{"formula": "Y3NbAl12Ni2Pd12 (113) surface", "sg": "#123", "xc": "ML-r²SCAN", "work function [eV]": 4.22}
{"formula": "Li2Ta3ReSi12 (11-22) surface", "sg": "#157", "xc": "ML-r²SCAN", "work function [eV]": 4.31}
{"formula": "Hf3Nb2B6", "sg": "Cmmm", "case": "(001) surface", "xc": "ML-r²SCAN", "work function [eV]": 3.71}
{"formula": "KNb5Te8 (201) surface", "sg": "#12", "xc": "ML-r2SCAN+rVV10", "work function [eV]": 3.94}